README: all listed values are machine-learned estimates of what the stated method would give and should not be cited as calculations or measurements. Some random noise has been added.

[estimated HSE06] The neutral-pair binding energy for interstitial B and the Sb-on-P substitution side by side in GaP (F-43m) is 0.7 eV.
The estimated r2SCAN prediction for the interface segregation energy of an interstitial Ti atom at the boundary between Si(001) and a film of PdGa5 (remark: an idealized interface) is -1.5 eV.
Result for substitutional Nb on the Si site and the Ag interstitial side by side in HfSiO4 (I41/amd), estimated HSE06 level, pair binding energy (energy of the isolated neutral defects minus that of the neutral pair): 0.3 eV.
Using estimated HSE06, we find that the neutral binding energy (referenced to the two isolated neutral defects, positive if pairing is favoured) for an interstitial Nb atom paired with Bi on the C sublattice at nearest-neighbour distance in SiC (F-43m) is 0.3 eV.
